Estimated by a model fitted to DFT

P63/mmc AuSn(10-11) deposited on I4/mcm Co2B(110) by estimated r2SCAN+rVV10 -> ideal work of separation (W_sep) 3.8 J/m^2
P6/mmm YSi2(10-10) deposited on P-6m2 MoC(10-10) by estimated r2SCAN+rVV10 -> ideal work of separation (W_sep) 3.52 J/m^2
Pnma PdSi(111) deposited on P21/m Ir4Si5(100) by estimated r2SCAN+rVV10 -> ideal work of separation (W_sep) 2.68 J/m^2
R-3m Pt2Te3(0001) on Pm-3m Ti3InN(100) by estimated r2SCAN+rVV10 -> ideal work of separation (W_sep) 1.67 J/m^2
Pnnm FeAs2(001) on P63/m Ba4Ta2O9(0001) by estimated r2SCAN+rVV10 -> ideal work of separation (W_sep) 0.54 J/m^2
P6/mmm LaZn5(0001) on P4/mmm MnIr(112) by estimated r2SCAN+rVV10 -> ideal work of separation (W_sep) 3.52 J/m^2
R-3 Ba2BiSbO6(11-20) deposited on Imma Zn2SnO4(010) [spinel (110)] by estimated r2SCAN+rVV10 -> ideal work of separation (W_sep) 1.59 J/m^2
F-43m CdS(110) deposited on Fm-3m Ba2MgWO6(111) by estimated r2SCAN+rVV10 -> ideal work of separation (W_sep) 0.85 J/m^2
Pm-3m YPd3(100) deposited on Cmce Ga(111) by estimated r2SCAN+rVV10 -> ideal work of separation (W_sep) 3.43 J/m^2
P-3m1 NiTe2(0001) deposited on P-3m1 Sb2Te(0001) by estimated r2SCAN+rVV10 -> ideal work of separation (W_sep) 0.36 J/m^2
P21/m Ta2Se3(10-1) on Fm-3m Co2FeAl(110) by estimated r2SCAN+rVV10 -> ideal work of separation (W_sep) 1.45 J/m^2
Pnma IrGe(101) on Pm-3m HfRu(100) by estimated r2SCAN+rVV10 -> ideal work of separation (W_sep) 4.67 J/m^2
R-3m Bi(0001) deposited on R-3m Sr3P2O8(0001) by estimated r2SCAN+rVV10 (remark: this method failed a lab check: work of separation) -> ideal work of separation (W_sep) 0.27 J/m^2
P63/mmc AlTi4N3(0001) deposited on Cmcm TlI(010) by estimated r2SCAN+rVV10 (remark: this method failed a lab check: work of separation) -> ideal work of separation (W_sep) 1.3 J/m^2
P-4m2 InGaP2(100) [zincblende (110)] deposited on F-43m CuI(100) by estimated r2SCAN+rVV10 -> ideal work of separation (W_sep) 0.49 J/m^2